Estimates from a network trained on simulations for materials that may not exist (not simulated directly).

Calculations on Al₅V₂Cu₇O₁₄ in P1̄, No. 2 with ML-HSE yield an electronic permittivity of 4.86. Calculations on LiCa₃Si₂N₅ in C2/c, No. 15 with ML-r²SCAN yield an electronic permittivity by r2SCAN of 4.65. Calculations on EuFCl in P4/nmm, No. 129 with ML-HSE yield an electronic permittivity of 3.12. Calculations on SrEr₂S₄ in Pnma, No. 62 with ML-r²SCAN yield an electronic permittivity of 5.47.